Machine-learning estimates, not calculations

Within ML-HSE06, the Ba_Zr-Nb_Zr complex in monoclinic ZrO2 is found to have an E_bind for Ba_Zr^2- + Nb_Zr^0 → (Ba_Zr-Nb_Zr)^2- (isolated defects minus complex) of 0.2 eV.

The C_Se-Si_W complex in 2H-WSe2 was studied in ML-estimated HSE06, where its E_bind for C_Se^0 + Si_W^- → (C_Se-Si_W)^- (isolated defects minus complex) equals 0.44 eV.

Within estimated HSE06, the C_F-Va_Ca complex in cubic CaF2 is found to have an E_bind for C_F^- + Va_Ca^2- → (C_F-Va_Ca)^3- (isolated defects minus complex) of -0.69 eV.

Within ML-estimated HSE06, Ga on Si's site next to Se on C's site in 4H-SiC in P63mc is found to have an E_bind for E_F at the CBM (isolated defects minus complex) of 0.5 eV.